ML-DFT (r2SCAN) predicts that CoMoRu2Au2 [Pm] has an electrical resistivity times electron MFP of 13.8 ×10⁻¹⁶ Ω m². ML-r2SCAN+rVV10 predicts that Ca2Pd3Mn4 [P4/mmm, #123] has an electrical resistivity times electron MFP of 24.1 ×10⁻¹⁶ Ω m². ML-DFT (r2SCAN) predicts that YCu5Si7 [Cmcm, #63] has an electrical resistivity times electron MFP of 24.4 ×10⁻¹⁶ Ω m². ML-DFT (r2SCAN) predicts that Sr2NiCuSn4 [Amm2, #38] has an electrical resistivity times electron MFP of 19.2 ×10⁻¹⁶ Ω m².